Estimates, from a fitted model

# ML-estimated band gap [electron volts]; ML-estimated modulus of compression [GPa]; ML-estimated Debye temperature [kelvin]; ML-estimated highest phonon frequency [cm⁻¹]
Cs₂AgGa₃S₆: 2.94, 28, 202, 423
NdMg3H3C3O9: 5.37, 74, 479, 2474
AgIn₀.₉₇Sn₀.₀₃O₂ (space group R3̄m): 2.86, 130, 292, 618
Sr4Mg2P3N9: 3.91, 120, 520, 1051
Ce₀.₀₀₁₅Er₀.₉₉₈₅FeO₃: 2.09, 190, 481, 645
Cd₂Os₂Se₇: 0.45, 65, 205, 254
Tb0.95Zr0.05In3S6: 1.18, 72, 272, 342
Bi1.96Gd0.04Se3: 0.41, 40, 176, 174